Learned estimates of DFT results for materials that may not exist (not simulated directly):

crystal	space group	functional	estimated band gap [eV]
In$_2$Al$_2$GeO$_5$N$_2$	P6$_3$mc, No. 186	ML-HSE	3.00
Zr4AuC2Sb	P-6m2	ML-HSE	0.00
LiYS$_2$ (lithium yttrium sulfide)	R$\bar{3}$m, No. 166	ML-HSE06+D3	2.91
Sc$_8$SiO$_{14}$	Pmc2$_1$, No. 26	ML-HSE	4.99
C$_{10}$H$_{12}$N$_2$O$_6$S$_2$	P2$_1$/c, No. 14	ML-HSE	3.92
Ca$_2$PAsO$_6$	P2$_1$/m, No. 11	ML-HSE	5.04
Si$_{13}$H$_{16}$F$_3$NO	P1, No. 1	ML-HSE	3.83
BaSr2Te9	P21/m	ML-GW (G0W0 from r²SCAN)	1.02